# A fitted model's guesses (not calculations)

A neutral vacancy on the Fe sublattice (VFe) in FeNiPd2 (P4/mmm, tetragonal) (Fe-rich limit) was studied in ML-r²SCAN, where its E_f equals 1.43 eV.
Within ML-r2SCAN+rVV10, 1L WSSe (Se side down)/Cu(110) is found to have an unrelaxed work of separation W_sep of 0.87 J/m².
HfNi4Ag (F-43m, cubic) was studied in ML-r²SCAN, where its bulk modulus B equals 196 GPa.
Within ML-r²SCAN, amorphous silicon magnesium oxynitride (Si0.56Mg0.44O1.337N0.149) (remark: a learned potential made the glass) is found to have a predicted bandgap with tail states of 3.68 eV.
A C-for-O substitution (CO) in 2H delafossite AgAlO2 was studied in ML-r2SCAN with HSE06 band edges (remark: further charges may be stable), where its E(0/-) - E_VBM equals 2.29 eV.
Within ML-r²SCAN, Cs3Au3Bi2 (Ibam) is found to have a shear modulus G of 5.6 GPa.
Within ML-r²SCAN, the (211) surface of Ba2PdRuO6 (I4/m) is found to have a γ_surf of 0.86 J/m².
Lu2I5Cl (C2) was studied in ML-HSE, where its predicted band gap equals 3.93 eV.
the β-AlIn0.5Ga0.5O3/β-AlIn0.25Ga0.75O3 interface, pseudomorphic on β-Al1.5In0.25Ga0.25O3(−201) was studied in an ML model of a dielectric-dependent hybrid+SOC (remark: this method failed a lab check), where its conduction-band edge of β-AlIn0.25Ga0.75O3 above that of β-AlIn0.5Ga0.5O3 equals 0.38 eV.
Within ML-r²SCAN, a Sb3W/HfO2 gate stack (remark: a learned potential made the glass) is found to have an unrelaxed work of separation of 0.27 J/m².
Within ML-r²SCAN, CaNb2Si2 (I4/mmm) is found to have a bulk modulus B of 106 GPa.
Within ML-r²SCAN, Li2CaBi2O5 (P-6, hexagonal) is found to have an effective mass of electrons of 0.55 m₀.
Within ML-r2SCAN with HSE06 band edges, Gd on Hf's site in Hf3GeO8 (I-42m) (in the growth that favours it most) (remark: further charges may be stable) is found to have a defect formation enthalpy with the Fermi energy at midgap of -0.69 eV.
SrNi2Si (P63/mmc, hexagonal) was studied in ML-r2SCAN, quasi-harmonic to first order, where its mean linear thermal expansion coefficient at room temperature from r2SCAN equals 11.5 10⁻⁶/K.
the C4H12F10N2Th2 (010) surface (P21/c, monoclinic) (from the bulk band edges) was studied in ML-HSE, where its ionization potential equals 9.56 eV.
Within ML-r2SCAN+rVV10, the Sb2TeS2 homobilayer (remark: this method failed a lab check) is found to have a reversible work of separation per unit interface area of 0.298 J/m².